Rough figures, taken from calculations and perturbed at random.

Estimated partition energy (inside Si0.5Ge0.5 less inside Si) for Na_i at the Si0.5Ge0.5/Si(110) heterointerface (1.19 × 10¹⁴ atoms per square centimeter) (remark: the alloy is an ordered stand-in) (approximate HSE06): about -0.3 eV.
Within approximate r2SCAN with HSE06 band edges, the electron barrier for Zr2Rh on β-Ga2O3(100) (remark: this method failed its lab check) comes to 0.10 eV.
We report the approximate HSE06 binding energy (positive if they attract) (C_O(+6) + Hf_Zr(0) → C_O–Hf_Zr(+6)) for a carbon-for-oxygen substitution neighboring a hafnium-for-zirconium substitution (CO–HfZr) in m-O2Zr (remark: C_O–Hf_Zr(+6) may not be converged; C_O(+6) may not be converged) as about -0.13 eV.
Next is crystalline Ta3HfN4 in contact with amorphous ZrO2, with 4.5 O/nm² at the interface (remark: a learned potential made the glass), where approximate r2SCAN puts the unrelaxed work of separation at about 4.8 J/m².
The approximate r2SCAN prediction for the segregation energy per defect of the Ru grain boundary on (20-21) with interstitial hole 1 occupied by O is -1.36 eV.
The approximate r2SCAN value of the transition level above valence band (0/-1) for C on Al's site next to Si on Al's site in alpha-Al2O3 (R-3c) is about 4.70 eV.
At the approximate HSE06 level, the metastable transition level below conduction band (-3/-4) for a strontium-for-hafnium substitution neighboring a tungsten-for-hafnium substitution (SrHf–WHf) in monoclinic ordered Hf0.5Zr0.5O2 (Pc, modeled as an ordered alloy) is about 0.80 eV.
For a system consisting of crystalline MoZrN2 in contact with amorphous Al2O3 (remark: a learned potential made the glass), the approximate r2SCAN unrelaxed work of separation is about 2.00 J/m².
As for Mg on In's site next to a vacancy of P in zinc-blende InP (F-43m), the binding energy (positive if they attract) (Fermi level at mid-gap) with approximate HSE06 comes out at about 0.17 eV.
As for Hf on Al's site next to Si on Al's site in alpha-Al2O3 (R-3c), the metastable transition level below conduction band (+2/+1) with approximate HSE06 comes out at about 1.8 eV.
Modelling substitutional Zn on Ge or Si sites at the Si0.5Ge0.5/Si(001) interface (1.69 × 10¹⁴ atoms per square centimeter) (remark: the alloy is an ordered stand-in) with approximate r2SCAN, one finds that the segregation energy (from the interior of Si) is about -0.36 eV.
The approximate HSE06 prediction for the binding energy (positive if they attract) (between neutral defects) of Cl on O's site next to Zr on Ga's site in beta-Ga2O3 (C2/m) is -0.1 eV.
Going by approximate HSE06, the partition energy (inside In0.25Ga0.75N less inside GaN) for the copper interstitial at the interface between In0.25Ga0.75N and the GaN(0001) substrate (2.85 × 10¹⁴ atoms per square centimeter) should be -0.44 eV.
In the approximate HSE06 description of a titanium-for-zirconium substitution neighboring an yttrium-for-zirconium substitution (TiZr–YZr) in monoclinic O2Zr (P2_1/c), the binding energy (positive if they attract) (between neutral defects) is about 0.18 eV.
The approximate r2SCAN number for the activation energy of diffusion of diffusion of the In_{Ir}-Vac_{Ir} complex in fcc Ir is about 4.41 eV.
Result for H as an interstitial at the interface of In0.25Ga0.75N on GaN(0001) (2.85×10¹⁴ per cm²), approximate r2SCAN level, segregation energy (from the interior of GaN): about -0.60 eV.
The short answer is that the approximate r2SCAN+rVV10 unrelaxed work of separation for the Ir(110)/1L PbI2 contact (remark: the sheet didn't stay whole) is 1.15 J/m².
In the approximate r2SCAN description of Sr on La's site next to a vacancy of La in hexagonal La2O3 (P-3m1) (remark: the host may rearrange around Sr_La–v_La(-2); the host may rearrange around v_La(-1)), the binding energy (positive if they attract) (Sr_La(-1) + v_La(-1) → Sr_La–v_La(-2)) is -0.1 eV.
